# Learned estimates of DFT results for known or invented materials (not simulated directly)

[ML-DFT-r2SCAN] TlNaCoCaSe₃ [P2₁/m]: ΔE_f = -1.09 eV/atom
[ML-DFT-r2SCAN] CaGdTl₂ [Amm2]: estimated band gap = 0.00 eV
[ML-DFT-r2SCAN] Ca₄BF₁₁ [I4/mmm]: estimated band gap = 7.54 eV
[ML-DFT-r2SCAN] MnGaAl5 [Cmcm]: ΔE_f = -0.07 eV/atom